Surrogate-model predictions

Crystal, Symmetry, Case, Functional, Remark, Result
θ-Al2O3, -, V_Al vacancy next to a Cu interstitial, ML-predicted HSE06, shallow levels aren't counted, transition level for 0/-1 relative to the VBM 2.77 eV
diamond cubic Si, Fd-3m, Al_Si-Pd_Si pair, estimated HSE06, shallow levels aren't counted, location of ε(+1/0) above the valence band edge 0.38 eV